Surrogate-model predictions

| crystal | method | remark | work of separation [J/m²] |
|---|---|---|---|
| film of MAX-phase Zr2InN(0001) on trigonal Ti3O(0001) | ML-r²SCAN+rVV10 | - | 4 |
| Tl(0001) on MgF2(110) (rutile structure) | ML-r²SCAN+rVV10 | this method failed a lab check: a work of adhesion's change between two substrates | 0.4 |
| P42/mnm TaO2(100) on Imm2 Cu2SnTe3(121) | ML-r²SCAN+rVV10 | - | 0.8 |
| film of hexagonal Hf3Al3C5(0001) on orthorhombic Rh2S3(001) | ML-r²SCAN+rVV10 | this method failed a lab check: work of separation | 2.7 |
| film of anti-ThCr2Si2-type Gd2BiO2(101) on cubic Ir(100) | ML-r²SCAN+rVV10 | - | 2.7 |
| Pm-3m YZn(110) on P63/mcm Ta5N6(10-10) | ML-r²SCAN+rVV10 | - | 3.6 |
| film of α-Pt2Si(112) on monoclinic Nb2Se(100) | ML-r²SCAN+rVV10 | - | 2.2 |
| film of AlB2-type YSi2(11-20) on B2 HoRh(100) | ML-r²SCAN+rVV10 | - | 3.8 |
| film of rhombohedral La4Ti3O12(01-12) on orthorhombic LaFeO3(110) | ML-r²SCAN+rVV10 | - | 2.2 |
| Pm-3m CoGa(110) on Pnnm FeSe2(101) | ML-r²SCAN+rVV10 | this method failed a lab check: work of separation | 1.4 |
| Ia-3 Mg3P2(110) on C2/m BaBiO3(010) | ML-r²SCAN+rVV10 | - | 1.9 |
| film of fcc Ni(111) on zinc-blende AlSb(111)A | ML-r²SCAN+rVV10 | this method failed a lab check: work of separation | 2.5 |
| film of orthorhombic YGe3(010) on pyrite-type RuTe2(100) | ML-r²SCAN+rVV10 | this method failed a lab check: work of separation | 1.8 |
| film of hexagonal TaB2(0001) on orthorhombic BaCO3(001) | ML-r²SCAN+rVV10 | this method failed a lab check: work of separation | 0.4 |
| Fm-3m Mg2Si(110) on P42/mnm ZnSb2O6(100) | ML-r²SCAN+rVV10 | - | 2.9 |
| film of orthorhombic Nb2C(100) on tetragonal BiOBr(001) | ML-r²SCAN+rVV10 | this method failed a lab check: work of separation | 1.1 |
| film of hcp Er(10-10) on orthorhombic Rb2PtS2(001) | ML-r²SCAN+rVV10 | this method failed a lab check: work of separation | 0.6 |
| AgMg(110) on TaN-ended Ta2N(10−11) (ε-Fe2N structure) | ML-r²SCAN+rVV10 | this method has passed no lab check, and failed one on pairs that react | 2 |
| Pnma Sr2Sn(001) on I4/mmm Th2N2Te(102) | ML-r²SCAN+rVV10 | - | 0.8 |
| film of cubic FeCo(110) on cubic LaRu2(100) | ML-r²SCAN+rVV10 | - | 3.5 |
| film of cubic YIr2(111) on trigonal ZrS2(0001) | ML-r²SCAN+rVV10 | this method failed a lab check: work of separation | 2 |
| film of hexagonal Cd(0001) on tetragonal AgGaS2(103) | ML-r²SCAN+rVV10 | this method failed a lab check: work of separation | 0.6 |
| film of tetragonal MoO2(100) on L10 MnPt(001) | ML-r²SCAN+rVV10 | - | 2.3 |
| film of cubic CoCr2O4(100) on tetragonal AgGaS2(101) | ML-r²SCAN+rVV10 | - | 1.5 |
| film of cubic Li2AgSb(100) on orthorhombic Rb2S5(001) | ML-r²SCAN+rVV10 | - | 0.8 |
| film of cubic Na2S(110) on orthorhombic Ag3PS4(100) | ML-r²SCAN+rVV10 | - | 0.7 |
| Pm-3m TmTl(110) on F-43m HfPdSn(110) | ML-r²SCAN+rVV10 | this method failed a lab check: work of separation | 2.6 |
| film of cubic YZn(110) on cubic Ca(111) | ML-r²SCAN+rVV10 | - | 1.5 |
| film of bcc Nb(110) on monoclinic LaVO4(001) | ML-r²SCAN+rVV10 | this method failed a lab check: work of separation | 2.2 |
| film of hexagonal Nb4AlC3(0001) on trigonal PtSe2(0001) | ML-r²SCAN+rVV10 | - | 2.3 |
| Pbcn W2C(010) on I4/m Ti5Se4(110) | ML-r²SCAN+rVV10 | - | 2.7 |
| Pm-3m LaZn(100) on P63/mmc Dy(10-10) | ML-r²SCAN+rVV10 | - | 2.2 |